Rough figures, taken from calculations and perturbed at random

According to approximate HSE06, a complex of a Li-on-Zn substitution and a F-on-O substitution (Li_Zn–F_O) in OZn (remark: Li_Zn probably holds its hole too weakly here) has a binding energy of the complex (E_F = E_v + E_g/2, > 0 is attractive) of 1.02 eV.
According to approximate HSE06, a complex of a N-on-O substitution and an Al-on-Zr substitution (N_O–Al_Zr) in monoclinic O₂Zr in #14 (remark: the host may rearrange around Al_Zr–N_O(0)) has a binding energy of the complex (Al_Zr[-1] + N_O[+1] → (Al_Zr-N_O)[0], > 0 is attractive) of 1.17 eV.
According to approximate HSE06, In on Si's site next to interstitial Fe in diamond cubic Si in Fd-3m has a binding energy of the complex (In_Si[-1] + Feᵢ[+1] → (In_Si-Feᵢ)[0], > 0 is attractive) of 0.48 eV.
At the approximate HSE06 level, a complex of a N-on-O substitution and a Ga-on-Al substitution (N_O–Ga_Al) in theta-Al₂O₃ shows a binding energy of the complex (Ga_Al[0] + N_O[-1] → (Ga_Al-N_O)[-1], > 0 is attractive) of 0.42 eV.
At the approximate HSE06 level, a complex of a Te vacancy defect and a Cl-on-Te substitution (Vac_Te–Cl_Te) in CdTe (remark: the host may rearrange around Cl_Te–v_Te(+1)) shows a binding energy of the complex (neutral pair from neutral constituents, > 0 is attractive) of 0.76 eV.
At the approximate HSE06 level, a complex of a S vacancy defect and a S vacancy defect (Vac_S–Vac_S) in 2H-MoS₂ in #194 shows a binding energy of the complex (Vac_S[-1] + Vac_S[0] → (Vac_S-Vac_S)[-1], > 0 is attractive) of 0.19 eV.
According to approximate HSE06, a complex of an O vacancy defect and a Si-on-Sc substitution (Vac_O–Si_Sc) in cubic O₃Sc₂ in #206 has a binding energy of the complex (Si_Sc[+1] + Vac_O[+2] → (Si_Sc-Vac_O)[+3], > 0 is attractive) of 1.01 eV.
At the approximate HSE06 level, interstitial H next to interstitial H in hexagonal La2O3 in P-3m1 shows a binding energy of the complex (neutral pair from neutral constituents, > 0 is attractive) of 3.73 eV.
At the approximate HSE06 level, As on Si's site next to Ti on Si's site in 4H-SiC in P63mc shows a binding energy of the complex (n-type limit, E_F = E_c, > 0 is attractive) of 0.43 eV.
According to approximate HSE06, a complex of a Ga vacancy defect and a Cd-on-Ga substitution (Vac_Ga–Cd_Ga) in GaP (remark: Cd_Ga–v_Ga can rearrange into a lower defect; v_Ga can rearrange into a lower defect) has a binding energy of the complex (Cd_Ga[-1] + Vac_Ga[-2] → (Cd_Ga-Vac_Ga)[-3], > 0 is attractive) of -0.05 eV.
According to approximate HSE06, a complex of a H interstitial defect and a S-on-P substitution (Hᵢ–S_P) in InP has a binding energy of the complex (neutral pair from neutral constituents, > 0 is attractive) of 0.88 eV.
At the approximate HSE06 level, a complex of a H interstitial defect and a F-on-O substitution (Hᵢ–F_O) in o-HfO₂ in #29 shows a binding energy of the complex (F_O[+1] + Hᵢ[+1] → (F_O-Hᵢ)[+2], > 0 is attractive) of -0.39 eV.